A fitted model's guesses for materials that may not exist (not calculations)

We ran ML-r2SCAN meta-GGA on SrCu12Sb6 (space group P4/mbm) and found that its −ε′/ε″ (633 nm) is 0.04.

We ran ML-HSE06 hybrid DFT on NaMgCl3 (space group Pnma) and found that its estimated minimum direct band gap is 6.65 eV.

We ran ML-r2SCAN meta-GGA on TaNb8 (space group I4/mmm) and found that its K is 179 GPa.

When Na4Hf2TiO4(CO3)4 (space group Cm) is calculated with ML-r2SCAN shifted to the HSE06 gap, the Abbe value is 38.6.